ML-r2SCAN+rVV10 with HSE06 band edges predicts that a N_{Se} center in Mg₃SeTe₂ in Cc (remark: further charges may be stable) has a transition level above valence band (0/-1) of 0.49 eV.
ML-r2SCAN meta-GGA gives In₃La₃Ni₂ in Cmcm an estimated band gap of 0.00 eV.